Estimates, from a fitted model

Columns: ML-estimated highest optical phonon frequency [cm⁻¹]; ML-estimated bulk modulus [GPa]
K2IrO3: 626, 58
HfLiRbO3 (space group C2/c): 753, 67
Cd2Se3Sr: 190, 45.2
aluminum(II) oxide: 710, 127
Ba2LiIO6: 702, 89
NbH4SiSeN: 2122, 29.5
NiC6: 1608, 176
Rb3CoI4NO3: 1117, 15.2
dicalcium diarsenate: 960, 92
As0.4P0.6: 424, 29.4
Ag3As: 164, 86
Na3GaN2: 585, 59
GdC2W: 779, 195
Cs2Gd2Zr3O10: 739, 117
Bi3.37La0.63Ti3O12: 832, 107
Hf2C3: 900, 239
Sr3Nb2ZnO9: 823, 146
LiBr0.09Cl0.91: 233, 33.3
Si0.96Zn0.04: 528, 89
HoGdO3: 618, 148
LaAl3B4O12: 1367, 180
WMn2O4: 740, 135
iridium sesquiselenide: 262, 133
Sn4KSb3: 156, 32.7